Crystal  Space group  Functional  Efficiency of an ideal solar cell 0.5 μm thick by direct absorption [%]
Na6HfO5  I4mm  ML-r2SCAN shifted to the HSE06 gap  0.0
MnAgF4  C2/c, No. 15  ML-r2SCAN shifted to the HSE06 gap  3.7
C$_2$H$_6$I$_3$InTe  Pnma, orthorhombic  ML-r2SCAN+rVV10 shifted to the HSE06 gap  1.5
Rb$_8$I$_5$Br$_3$  R$\bar{3}$m, rhombohedral  ML-r2SCAN+rVV10 shifted to the HSE06 gap  0.1
Ba2SrAg12Se9  Pnma  ML-r2SCAN shifted to the HSE06 gap  26.5
Ba$_2$GdSbO$_6$  R$\bar{3}$, rhombohedral  ML-r2SCAN shifted to the HSE06 gap  0.0
V2OF7  Pc  ML-r2SCAN+U+rVV10 shifted to the HSE06 gap  0.7
K$_2$PtS$_8$O$_{26}$  P$\bar{1}$, triclinic  ML-r2SCAN shifted to the HSE06 gap  0.0
Tl$_3$Sr$_2$NpS$_6$  P$\bar{1}$, triclinic  ML-r2SCAN+rVV10 shifted to the HSE06 gap  25.1
C$_{18}$H$_{28}$Cl$_6$O$_6$Mg  P$\bar{1}$, triclinic  ML-r2SCAN+rVV10 shifted to the HSE06 gap  0.0
BaY2C3O10  P21/m  ML-r2SCAN shifted to the HSE06 gap  0.1
La6Ag2SnHgSe11S2  C2  ML-r2SCAN+rVV10 shifted to the HSE06 gap  16.5
C15H18Zn4  P-1  ML-r2SCAN+rVV10 shifted to the HSE06 gap  0.2
(CNS$_3$Br)(PF$_6$)  P$\bar{1}$, triclinic  ML-r2SCAN+rVV10 shifted to the HSE06 gap  19.1
Y$_2$Sc$_5$Br$_{18}$Cl$_3$  P$\bar{1}$, triclinic  ML-r2SCAN+rVV10 shifted to the HSE06 gap  0.2
RbLiZrBr6  P-31c  ML-r2SCAN+rVV10 shifted to the HSE06 gap  0.1